Surrogate-model predictions

surrogate r2SCAN predicts that diffusion of interstitial Pt in zinc-blende BAs (space group F-43m) (doubly positive) has a migration barrier of 1.79 eV.
ML-predicted r2SCAN predicts that diffusion of C-site Co via C vacancies in 4H-SiC (space group P6<sub>3</sub>mc) (net charge 0) has a migration barrier of 4.12 eV.
ML-r2SCAN predicts that diffusion of interstitial Pt in monoclinic ZrO<sub>2</sub> (space group P2<sub>1</sub>/c) (net charge +4) has a migration barrier of 3.55 eV.
ML-HSE06 gives diffusion of interstitial Pd in monoclinic HfO<sub>2</sub> (space group P2<sub>1</sub>/c) (doubly positive) a migration barrier of 3.72 eV.
ML-HSE06 predicts that diffusion of O-site Se via O vacancies in corundum Al<sub>2</sub>O<sub>3</sub> (space group R-3c) (net charge 0) has a migration barrier of 5.05 eV.
ML-r2SCAN gives diffusion of interstitial Br in rutile SnO<sub>2</sub> (space group P4<sub>2</sub>/mnm) (singly negative) a migration barrier of 0.34 eV.